Approximate values from a learned model for known or invented materials (not first-principles results):

C16H18Ta2O9 (P1) / ML-r²SCAN+rVV10 / electron band mass: 9.9 m₀
BiSbSe₂S₂ (Cmc2₁, orthorhombic) / ML-r²SCAN+rVV10 / electron band mass: 0.45 m₀
CaY₂Te₄ (Imma, orthorhombic) / ML-r²SCAN+rVV10 / electron band mass: 0.38 m₀
P₂SeS₂ (P2₁/c, monoclinic) / ML-r²SCAN+rVV10 / electron band mass: 0.75 m₀
Lu₃Cu₈O₁₆ (P4̄, tetragonal) / ML-r²SCAN+U / electron band mass: 2.73 m₀
RbMnP2O7 (P-1) / ML-r²SCAN+U / electron band mass: 3.7 m₀
C10H13N3O3 (P21) / ML-r²SCAN+rVV10 / electron band mass: 7.8 m₀
PdLuSe₃ (C2/m, monoclinic) / ML-r²SCAN+rVV10 / electron band mass: 0.44 m₀
SrBa₂O₂Br₂ (C2/m, monoclinic) / ML-r²SCAN+rVV10 / electron band mass: 0.51 m₀
Na2Ni(SeCl)4·3H2O (P-1) / ML-r²SCAN+rVV10 / electron band mass: 2.33 m₀
Sr₂ScGaSe₅ (P2₁/c, monoclinic) / ML-r²SCAN+rVV10 / electron band mass: 0.74 m₀
SrB₂O₂(OH)₄ (C2/c, monoclinic) / ML-r2SCAN meta-GGA / electron band mass: 0.53 m₀
PaO(AsO₄) (C2/c, monoclinic) / ML-r2SCAN meta-GGA / electron band mass: 29 m₀
KLiSrBr₄ (P2₁/m, monoclinic) / ML-r²SCAN+rVV10 / electron band mass: 0.40 m₀
KInSiTe₄ (I222, orthorhombic) / ML-r2SCAN meta-GGA / electron band mass: 0.38 m₀
Ra₂ZnTeO₆ (C2/m, monoclinic) / ML-r2SCAN meta-GGA / electron band mass: 0.29 m₀
Sr₆Bi₂Ga₁₂O₂₇ (R3, rhombohedral) / ML-r2SCAN meta-GGA / electron band mass: 1.38 m₀
BeAl₂Ga₂CuO₈ (R3, rhombohedral) / ML-r2SCAN meta-GGA / electron band mass: 11.0 m₀
Nb9O21(SbO4) (C2) / ML-r2SCAN meta-GGA / electron band mass: 1.10 m₀
Li₂PuI₆ (Cmcm, orthorhombic) / ML-r²SCAN+rVV10 / electron band mass: 8.3 m₀
Cs₄GeSiS₆ (Cm, monoclinic) / ML-r²SCAN+rVV10 / electron band mass: 1.91 m₀
Zn2Mn(TeO4)2·6H2O (P21/c) / ML-r²SCAN+U / electron band mass: 0.55 m₀
Cu₂Mg₃(TaO₄)₃ (C2/c, monoclinic) / ML-r2SCAN meta-GGA / electron band mass: 11.0 m₀
GaIrWO₆ (P4₂nm, tetragonal) / ML-r2SCAN meta-GGA / electron band mass: 1.86 m₀